* Ba<sub>4</sub>Lu<sub>2</sub>RuWO<sub>12</sub> (space group P-1): ML-r2SCAN meta-GGA widest phonon gap 81 cm-1
* cesium scandium molybdate (space group P-3m1): ML-r2SCAN meta-GGA widest phonon gap 380 cm-1
* ScSbS<sub>3</sub> (space group Pnma): ML-r2SCAN+rVV10 widest phonon gap 0 cm-1
* NaPrSiO<sub>4</sub> (space group P2<sub>1</sub>): ML-r2SCAN+rVV10 widest phonon gap 226 cm-1
* NdYMoO<sub>6</sub> (space group P-42<sub>1</sub>m): ML-r2SCAN meta-GGA widest phonon gap 83 cm-1
* Al<sub>11</sub>O<sub>15</sub>N (space group P1): ML-r2SCAN meta-GGA widest phonon gap 0 cm-1
* Li<sub>4</sub>Cd<sub>2</sub>P<sub>2</sub>Se (space group P-3m1): ML-r2SCAN+rVV10 widest phonon gap 10 cm-1
* Zr13Co2Sb2Te4 (space group R3): ML-r2SCAN meta-GGA widest phonon gap 0 cm-1
* barium monoxide (space group P3<sub>2</sub>21): ML-r2SCAN+rVV10 widest phonon gap 21 cm-1
* KSn(SO<sub>4</sub>)Cl (space group P1): ML-r2SCAN meta-GGA widest phonon gap 311 cm-1
* InMo<sub>2</sub>O<sub>7</sub>F (space group P2/c): ML-r2SCAN meta-GGA widest phonon gap 52 cm-1
* CuCoGeSe<sub>4</sub> (space group P4<sub>1</sub>22): ML-r2SCAN meta-GGA widest phonon gap 0 cm-1
* Fe<sub>4</sub>BBi<sub>2</sub> (space group P1): ML-r2SCAN meta-GGA widest phonon gap 161 cm-1
* SrMg<sub>2</sub>Bi<sub>2</sub> (space group C2): ML-r2SCAN+rVV10 widest phonon gap 40 cm-1
* GdY<sub>3</sub>B<sub>4</sub>O<sub>12</sub> (space group P-1): ML-r2SCAN meta-GGA widest phonon gap 216 cm-1
* Si<sub>3</sub>F<sub>4</sub> (space group P4<sub>2</sub>/mbc): ML-r2SCAN meta-GGA widest phonon gap 68 cm-1
* Ra<sub>6</sub>MnIn(BO<sub>3</sub>)<sub>6</sub> (space group P-1): ML-r2SCAN+U widest phonon gap 200 cm-1
* Ho<sub>6</sub>ReO<sub>12</sub> (space group C2/m): ML-r2SCAN meta-GGA widest phonon gap 21 cm-1
* Sr<sub>2</sub>LaPtO<sub>6</sub> (space group P2<sub>1</sub>/c): ML-r2SCAN meta-GGA widest phonon gap 88 cm-1
* Sr<sub>3</sub>NaF<sub>7</sub> (space group Cmcm): ML-r2SCAN meta-GGA widest phonon gap 2 cm-1
* Na<sub>2</sub>C<sub>3</sub>O<sub>3</sub> (space group P-1): ML-r2SCAN meta-GGA widest phonon gap 364 cm-1
* K<sub>35</sub>Pa<sub>7</sub>GeO<sub>37</sub> (space group P1): ML-r2SCAN+U widest phonon gap 44 cm-1
* Mg<sub>4</sub>FeF<sub>10</sub> (space group I4/m): ML-r2SCAN+U widest phonon gap 0 cm-1
* HgSb<sub>2</sub>O<sub>6</sub> (space group P-31m): ML-r2SCAN meta-GGA widest phonon gap 52 cm-1